Ba2Y2O5 (C2/m), F on O's site, in the growth that favours it most
functional: ML-r2SCAN with HSE06 band edges
remark: further charges may be stable
formation energy (EF = Eg/2): -0.98 eV

SrInTe₂AuS₂ (P1̄), Zn on the Au site (Zn(Au)), in the growth that favours it most
functional: ML-r2SCAN+rVV10 with HSE06 band edges
remark: further charges may be stable
formation energy (EF = Eg/2): 0.78 eV

AgZnPS4 (Pna21), N on S's site, in the growth that favours it most
functional: ML-r2SCAN with HSE06 band edges
remark: further charges may be stable
formation energy (EF = Eg/2): 1.76 eV

scandium orthotantalate (ScTaO₄) (Pnc2), interstitial H atom (Hᵢ), in the growth that favours it most
functional: ML-r2SCAN with HSE06 band edges
remark: further charges may be stable
formation energy (EF = Eg/2): 0.18 eV